Learned estimates of DFT results for known or invented materials

Calculations on amorphous HfAsSe (atomic ratio Hf:As:Se = 40:27:33) with ML-r²SCAN+rVV10 (remark: a learned potential made the glass) yield a density of 9.00 g/cm³.